Estimates for ideal, clean interfaces

Formula & Method & Remark & Result \\
\hline
Pm-3m Ti3InN(100) on P63/mmc AgCoO2(10-10) & ML-estimated r2SCAN+rVV10 & this method failed a lab check: work of separation & ideal work of separation (W_sep) 3.39 J/m^2 \\
R-3c Fe2O3(10-11) on Fm-3m YN(100) & ML-estimated r2SCAN+rVV10 & - & ideal work of separation (W_sep) 1.94 J/m^2 \\
Pm-3m HfIr3(100) on P6/mmm ThNi2(10-10) & ML-estimated r2SCAN+rVV10 & - & ideal work of separation (W_sep) 5.95 J/m^2 \\
Pnma Sr3SiO(100) covered by Pm-3m CsAu(110) & ML-estimated r2SCAN+rVV10 & - & ideal work of separation (W_sep) 0.67 J/m^2 \\
interface between CuZn(110) and shcherbinaite-type V2O5(001) & ML-estimated r2SCAN+rVV10 & this method failed a lab check: a work of adhesion's change between two substrates & separation work 1.12 J/m^2 \\
Ni(111) on MgB2(10−11) (aluminium diboride structure) & ML-estimated r2SCAN+rVV10 & this method has passed no lab check, and failed one on pairs that react & separation work 4.08 J/m^2 \\
Pm-3m NdCd(111) on Pnma YFeO3(110) & ML-estimated r2SCAN+rVV10 & this method failed a lab check: work of separation & ideal work of separation (W_sep) 2.6 J/m^2 \\
Fm-3m ZrO2(110) covered by Pm-3n Nb3Te(110) & ML-estimated r2SCAN+rVV10 & this method failed a lab check: work of separation & ideal work of separation (W_sep) 2.39 J/m^2 \\